At the ML-r2SCAN+U shifted to the HSE06 gap level, CrNb3(AsO4)6 (R3) shows an onset of direct absorption at 10 per μm of 5.16 eV.

At the ML-r2SCAN+rVV10 shifted to the HSE06 gap level, C5H11Cl2N3 (P21) shows an onset of direct absorption at 10 per μm of 6.07 eV.

At the ML-r2SCAN+rVV10 shifted to the HSE06 gap level, Si12H6CdF2N2O4 (C2/c) shows an onset of direct absorption at 10 per μm of 3.58 eV.

At the ML-r2SCAN+rVV10 shifted to the HSE06 gap level, LiIn2PTe2 (I-4m2) shows an onset of direct absorption at 10 per μm of 2.68 eV.

At the ML-r2SCAN shifted to the HSE06 gap level, NbIrGe (F-43m) shows an onset of direct absorption at 10 per μm of 2.36 eV.

At the ML-r2SCAN+rVV10 shifted to the HSE06 gap level, Sr2P7Cl (C2/c) shows an onset of direct absorption at 10 per μm of 3.10 eV.

At the ML-r2SCAN shifted to the HSE06 gap with spin–orbit coupling level, ScPaGe2O8 (I-4m2) shows an onset of direct absorption at 10 per μm of 5.14 eV.

At the ML-r2SCAN shifted to the HSE06 gap level, SrLu2H4O2 (I4/mmm) shows an onset of direct absorption at 10 per μm of 4.02 eV.